Compound; Symmetry; Case; Functional; Remark; Result
Ac5Sb4Se; I4/mmm; (001) surface; ML-BEEF-vdW, on RPBE's structures; -; E_ads(O) from BEEF-vdW -0.8 eV
Ba6Co3WO12; Cmcm, #63; -; ML-r²SCAN+U; -; formation energy per atom -2.5 eV per atom
Sr3SnTe4; R3m, #160; -; ML-r²SCAN+rVV10; -; formation energy per atom -1.6 eV per atom
a-(SiO2)0.66(GeO2)0.28(HfO2)0.06; -; -; ML-r²SCAN+rVV10; a learned potential made the glass; ρ 3.0 g/cm³
Ca7MgGe16O40; Cm, #8; -; ML-PBE0; -; static dielectric constant κ 12
Sr5In2As6; Pbam; (010) surface, from the bulk band edges; ML-r²SCAN+rVV10; -; ionization energy 2.6 eV
Er2MoSi2(001) slab; C2/m, #12; -; ML-r²SCAN; -; WF 3.3 eV
La2Pd3ZnP4; P-4m2, #115; -; ML-r²SCAN; -; formation energy per atom -1.0 eV per atom